These calculated values have been blurred a little, so none is exact.

The approximate r2SCAN meta-GGA functional places the segregation energy at the deepest site for the Cu(Si) alloy at 800 K at about -0.16 eV.
The entry for a Σ5(210) grain boundary in Cu, second form, with C in hole 1, in a 2-fold cell records the approximate r2SCAN meta-GGA segregation energy per defect as about -0.99 eV.
Approximate r2SCAN meta-GGA predicts the transition level above valence band (0/-1) for C at the O position next to the O vacancy in alpha-Al2O3 (R-3c, #167) to be about 3.7 eV.
Evaluating the migration barrier (in all three dimensions) for vacancy-mediated Mg diffusion on the Au sublattice in Au with approximate r2SCAN meta-GGA gives 0.5 eV.
Based on approximate HSE06 hybrid DFT, the transition level below conduction band (+1/0) for Sr on Hf's site next to Sr on Hf's site in monoclinic HfO2 (P21/c) (remark: the host may rearrange around Sr_Hf–Sr_Hf(+1); a lower state of Sr_Hf–Sr_Hf(+1) may be missing; the host may rearrange around Sr_Hf–Sr_Hf(0)) is estimated at 5.15 eV.
For La at the Hf position next to the O vacancy in zircon-type HfSiO4, we find the approximate r2SCAN meta-GGA transition level above valence band (-2/-3) to be 6.5 eV.
